Output of a DFT surrogate for possibly hypothetical materials (not calculations)

According to ML-r2SCAN, Cs7Zn3Ag5As4P2 (Ama2, no. 40) has a net magnetization of 0.000 Bohr magnetons per atom. At the ML-r2SCAN level, Sr2Pt2Ir (Immm, no. 71) shows a Fermi-level density of states g(E_F) in the presence of SOC of 0.407 per eV per atom.